These calculated values have been blurred a little, so none is exact

When Co migration by the interstitial mechanism in Sc2O3 (space group Ia-3) (bixbyite, charge +1, unpaired electrons: 2) is calculated with approximate r2SCAN, the diffusion barrier (in all three dimensions) is 1.11 eV.
We ran approximate r2SCAN on the Pd_Cu–V_Cu complex in Cu (fcc) and found that its activation energy for migration (in all three dimensions) is 0.74 eV.